Surrogate-model predictions

{"formula": "zinc-blende ZnS", "case": "Ge on the Zn sublattice adjacent to one Ga atom in place of a host S atom", "xc": "surrogate HSE06", "binding energy evaluated at the conduction band's bottom [eV]": 0.88}
{"formula": "tungstenite (WS2)", "sg": "P63/mmc", "case": "nearest-neighbour configuration of the Cl-on-S substitution and Se at a site normally held by S", "xc": "ML-predicted HSE06", "binding energy evaluated at mid-gap [eV]": 0}